Machine-learning estimates, not calculations

Q: What does ML-estimated r²SCAN+rVV10 give for TaO2(100) on top of Os(0001)?
A: The interfacial work of separation is 2.3 J/m2.

Task: estimate the ML-estimated r²SCAN+rVV10 result for SnO2(110) on top of cubic PbTiO3(110).
Answer: interfacial work of separation 1.4 J/m2

Task: estimate the ML-estimated r²SCAN+rVV10 result for CoSi(110) (FeSi type) covered by Ca(001) (remark: this method has passed no lab check, and failed one on pairs that react).
Answer: interfacial work of separation 2.3 J/m2

Task: estimate the ML-estimated r²SCAN+rVV10 result for Ta(110) on top of BaZrN2(001) (remark: this method failed a lab check: work of separation).
Answer: interfacial work of separation 1 J/m2

Task: estimate the ML-estimated r²SCAN+rVV10 result for NbPd3(112) on top of Cr2AlC(0001).
Answer: interfacial work of separation 5 J/m2

Task: estimate the ML-estimated r²SCAN+rVV10 result for Pt3Te4(0001) on top of Yb(111).
Answer: interfacial work of separation 1.7 J/m2

Task: estimate the ML-estimated r²SCAN+rVV10 result for P4mm PbTiO3(100) on P-4m2 AlGaAs2(100) [zincblende (110)].
Answer: interfacial work of separation 1 J/m2

Q: What does ML-estimated r²SCAN+rVV10 give for F-43m BeS(110) on Fd-3m C(100)?
A: The interfacial work of separation is 1.8 J/m2.

Q: What does ML-estimated r²SCAN+rVV10 give for Co2MnSn(100) on top of AuSn(10-10)?
A: The interfacial work of separation is 2.7 J/m2.

Q: What does ML-estimated r²SCAN+rVV10 give for Sn(110) on top of ZrSiO4(100) (remark: this method failed a lab check: work of separation)?
A: The interfacial work of separation is 0.6 J/m2.

Q: What does ML-estimated r²SCAN+rVV10 give for Pt(110) on top of RbErS2(0001) (remark: this method failed a lab check: work of separation)?
A: The interfacial work of separation is 0.6 J/m2.

Task: estimate the ML-estimated r²SCAN+rVV10 result for RbH(110) on top of CuInTe2(110).
Answer: interfacial work of separation 1 J/m2

Q: What does ML-estimated r²SCAN+rVV10 give for TiAl(101) on MoC(10−11) (tungsten carbide structure) (remark: this method has passed no lab check, and failed one on pairs that react)?
A: The interfacial work of separation is 3.8 J/m2.

Task: estimate the ML-estimated r²SCAN+rVV10 result for RuSb2(010) on top of SiC(100) [F-43m].
Answer: interfacial work of separation 2.9 J/m2

Q: What does ML-estimated r²SCAN+rVV10 give for Hf2N2S(0001) on top of Mg2Sn(111)?
A: The interfacial work of separation is 0.9 J/m2.

Task: estimate the ML-estimated r²SCAN+rVV10 result for CrO2(110) on top of Nb(110).
Answer: interfacial work of separation 3.9 J/m2

Task: estimate the ML-estimated r²SCAN+rVV10 result for Pm-3m Cu3Au(110) on Ia-3 Tm2O3(110) (remark: this method failed a lab check: work of separation).
Answer: interfacial work of separation 1.8 J/m2

Q: What does ML-estimated r²SCAN+rVV10 give for Co2FeAl(110) on top of Cs2HgO2(110) (remark: this method failed a lab check: work of separation)?
A: The interfacial work of separation is 1.5 J/m2.

Task: estimate the ML-estimated r²SCAN+rVV10 result for MgF2(110) on top of CdSiAs2(101).
Answer: interfacial work of separation 0.4 J/m2

Task: estimate the ML-estimated r²SCAN+rVV10 result for CrSb(10-10) on top of LaRu2(100).
Answer: interfacial work of separation 2.8 J/m2

Q: What does ML-estimated r²SCAN+rVV10 give for P63mc AlN(0001)A on P-3m1 MgCl2(0001)?
A: The interfacial work of separation is 0.3 J/m2.

Task: estimate the ML-estimated r²SCAN+rVV10 result for PtSn(10-10) on top of MgV2O6(10-1) (remark: this method failed a lab check: work of separation).
Answer: interfacial work of separation 0.6 J/m2

Task: estimate the ML-estimated r²SCAN+rVV10 result for Nb4AlC3(0001) on top of MgAl2O4(111) (remark: this method failed a lab check: work of separation).
Answer: interfacial work of separation 2.4 J/m2

Task: estimate the ML-estimated r²SCAN+rVV10 result for R-3m LiPb(10-11) on Cmc21 K2Se3(010) (remark: this method failed a lab check: work of separation).
Answer: interfacial work of separation 1.5 J/m2

Q: What does ML-estimated r²SCAN+rVV10 give for SiO2(001) [P41212] on top of Gd2Ti2O7(100)?
A: The interfacial work of separation is 2 J/m2.

Task: estimate the ML-estimated r²SCAN+rVV10 result for Ir3Si(001) on top of InPO4(010) (remark: this method failed a lab check: work of separation).
Answer: interfacial work of separation 1.7 J/m2

Q: What does ML-estimated r²SCAN+rVV10 give for ZrB2(10-11) on top of Ba2HfS4(001) (remark: this method failed a lab check: work of separation)?
A: The interfacial work of separation is 1.2 J/m2.

Task: estimate the ML-estimated r²SCAN+rVV10 result for Ga(100) on top of Bi2O2Se(103) (remark: this method failed a lab check: work of separation).
Answer: interfacial work of separation 0.8 J/m2

Task: estimate the ML-estimated r²SCAN+rVV10 result for LaH2(110) on top of TiO2(112) [I41/amd] (remark: this method failed a lab check: work of separation).
Answer: interfacial work of separation 1.3 J/m2

Task: estimate the ML-estimated r²SCAN+rVV10 result for Ta(110) on BeAl2O4(100) (olivine structure) (remark: this method failed a lab check: a work of adhesion's change between two substrates).
Answer: interfacial work of separation 2 J/m2

Q: What does ML-estimated r²SCAN+rVV10 give for Fm-3m K2S(110) on R-3c AlF3(01-12)?
A: The interfacial work of separation is 0.4 J/m2.

Task: estimate the ML-estimated r²SCAN+rVV10 result for HfN(100) on top of CrO2(100).
Answer: interfacial work of separation 3.5 J/m2